ML-r²SCAN+rVV10 gives a two-layer VH4 slab (remark: this method failed a lab check) a work of separation of 0.416 J/m². ML-DFT (r2SCAN) predicts that La2GeCuAs2O2 in P-4m2 has a bulk modulus of 77 GPa. ML-DFT (r2SCAN) gives La11Pt4In9 in Cmmm a plasma frequency of 2.43 eV. ML-DFT (r2SCAN) predicts that the Hf/4H-SiC(000-1) interface has an interface energy of -0.47 J/m².